Formula	Symmetry	Case	Theory	Remark	Result
AgSn3GeIr	P-3m1, no. 164	neutral Ge monovacancy, Ge-rich conditions	ML-DFT-r2SCAN	-	formation energy 0.63 eV
AgZn5Ga2	Immm, no. 71	-	ML-DFT-r2SCAN	-	plasma frequency 7.73 eV
amorphous SiO2/HfO2 with an oxide layer of 75% Sr and 25% Ga	-	-	ML-DFT-r2SCAN	a learned potential made the glass; this method failed a lab check; the HfO2 is largely crystalline	threshold shift -0.889 V
Al	Im-3m, no. 229	Si in dilute solid solution	ML-DFT-r2SCAN	-	heat of solution from its element 0.73 eV
As33Si13Te43Se11 glass	-	-	ML-r2SCAN+D3	a learned potential made the glass	estimated gap without tail states 1.25 eV
As31Ge18Se44Te7 glass	-	-	an ML model of a learned potential	-	density 4.35 g/cm³
bilayer TaS2Cl2	-	-	ML-r2SCAN+rVV10	this method failed a lab check	work of separation 0.228 J/m²
La3MgSn12	P4/mmm, no. 123	-	ML-DFT-r2SCAN	-	plasma frequency 5.43 eV